Task: estimate the ML-r²SCAN result for Al<sub>2</sub>In<sub>3</sub>AgSn<sub>4</sub> [P-4m2].
Answer: reflectance dip wavelength 533 nm

Task: estimate the ML-r²SCAN result for Ga<sub>7</sub>AlNb<sub>8</sub>O<sub>32</sub> [Cm] (300 K).
Answer: constant-volume heat capacity 2.52 MJ/(m³ K)

Task: estimate the ML-r2SCAN shifted to the HSE06 gap result for Zn<sub>2</sub>Sn<sub>2</sub>MoSeO<sub>5</sub> [I-4m2].
Answer: energy at which direct absorption first reaches 10 per micrometre 2.08 eV

Q: What does ML-r2SCAN+rVV10 give for Sr<sub>8</sub>Bi [C2/m]?
A: The cohesive energy is 2.18 eV/atom.